AlCaCu (space group Pnma), Cu and Ca on each other's sites, charge: 0
functional: ML-DFT (r2SCAN)
E_f (close antisite pair): 2.09 eV

melt-quenched amorphous (SiO2)0.375(MgO)0.284(Y2O3)0.136(SrO)0.205
functional: an ML model of a learned potential
density: 3.76 g cm⁻³

Ba4Hf7Ra4ReS24 (space group Cmm2)
functional: ML-r2SCAN+rVV10
heat of formation: -2.04 eV/atom

RhSn on top of zinc oxide (10-10)
functional: ML-r2SCAN with HSE06 band edges
remark: this method failed a lab check
φ_Bn: 0.05 eV